compound & method & remark & conduction band discontinuity (Tm0.9Y0.1O1.5 minus SiGe) [eV] \\
\hline
amorphous Tm0.9Y0.1O1.5 on SiGe & ML-r2SCAN with hybrid band edges & a learned potential made the glass; this method failed a lab check; 4f levels left out & 2.1 \\